| Compound | Space group | Functional | Longitudinal acoustic velocity [km s⁻¹] |
|---|---|---|---|
| Zr$_2$NiCu$_3$Ga$_4$ | No. 115 | ML-r2SCAN | 5.14 |
| Ba2CoGeO6 | C2/m | ML-r2SCAN+U | 5.22 |
| V8Co7NiRu7Rh | P-4m2 | ML-r2SCAN | 6.46 |
| Ta$_2$SnPd$_9$ | No. 71 | ML-r2SCAN | 4.77 |
| La$_2$MgHfO$_6$ | No. 58 | ML-r2SCAN+U | 5.95 |
| CaNpZn$_2$Ag$_5$Rh$_9$ | No. 160 | ML-r2SCAN | 4.43 |
| Al$_9$Cu$_3$TcNi$_3$ | No. 87 | ML-r2SCAN | 6.64 |
| CaY$_2$Al$_6$ | No. 141 | ML-r2SCAN | 6.47 |
| K$_2$Li$_3$BO$_4$ | No. 14 | ML-r2SCAN | 6.18 |
| BaAu3Ga4 | P4/mmm | ML-r2SCAN | 3.26 |
| Np$_8$CTe$_3$S$_3$ | No. 166 | ML-r2SCAN+rVV10 | 3.46 |
| Rb2Li2SiO4 | P1 | ML-r2SCAN | 4.88 |
| EuCuN$_2$ | No. 63 | ML-r2SCAN | 5.10 |
| Nb$_2$CSeTe | No. 156 | ML-r2SCAN+rVV10 | 4.28 |
| CHKCl$_4$P | No. 14 | ML-r2SCAN+rVV10 | 3.27 |
| Y$_4$Ho$_4$Sn$_2$Ge$_8$Ir$_7$Rh$_2$ | No. 12 | ML-r2SCAN | 4.55 |
| MgRu$_7$Te$_2$ | No. 139 | ML-r2SCAN | 4.73 |
| Sc$_3$Rh$_4$Ge$_{16}$ | No. 115 | ML-r2SCAN | 4.89 |
| Ga3Rh4Mg | R-3m | ML-r2SCAN | 5.74 |
| Ta$_2$Al$_3$C$_4$ | No. 194 | ML-r2SCAN | 7.55 |
| YZrCu | No. 63 | ML-r2SCAN | 4.61 |
| MgRh$_3$B | No. 3 | ML-r2SCAN | 5.83 |
| HfZr2FeRh2In3 | Amm2 | ML-r2SCAN | 4.60 |
| Ti$_5$In$_2$C$_3$ | No. 166 | ML-r2SCAN | 7.16 |
| HgIn3 | P42/mnm | ML-r2SCAN | 2.43 |
| Zr12Sc3Al6CuAu2 | P-3m1 | ML-r2SCAN | 5.06 |
| Zr$_4$AuTl | No. 124 | ML-r2SCAN | 4.02 |
| In2Se | C2/m | ML-r2SCAN+rVV10 | 3.04 |
| Nb$_6$SnIr | No. 200 | ML-r2SCAN | 5.57 |
| Ca$_3$MnIn$_3$Bi$_2$ | No. 12 | ML-r2SCAN | 3.45 |
| Cs2Li3FeO4 | R-3m | ML-r2SCAN+U | 4.45 |
| NaSb$_3$Pd$_3$Au$_8$ | No. 87 | ML-r2SCAN | 3.18 |